Note: every value here is a machine-learned estimate of the named method's result; none was calculated or measured. Some random noise has been added.

If you need the neutral-state binding energy for Na on the In sublattice as a nearest neighbour of one Ta atom in an interstitial position in InGaZnO4, ML-HSE06 gives 5.79 eV.
The defect-defect binding energy that ML-HSE06 assigns to Na substituting for Ti adjacent to an extra B atom between lattice sites in tetragonal SrTiO3 (remark: all defects neutral) is 5.9 eV.
For a system consisting of Sc occupying one W site with one N atom in place of a host S atom as its nearest neighbour in monolayer WS2, the ML-HSE06 neutral complex binding energy is 1.0 eV.
When interstitial Mn directly beside Ca substituting for Zr in monoclinic ZrO2 is treated with ML-HSE06, the pair binding energy (energy of the isolated neutral defects minus that of the neutral pair) is 5.15 eV.
The table lists the ML-HSE06 pair binding energy (neutral charge states, negative if unbound) for interstitial B adjacent to Cl occupying one O site in quartz-type GeO2 as -0.11 eV.
